formula & symmetry & theory & ε$_{ionic}$ \\
\hline
VBiBa$_{2}$O$_{6}$ & I4/m & ML-r²SCAN & 81 \\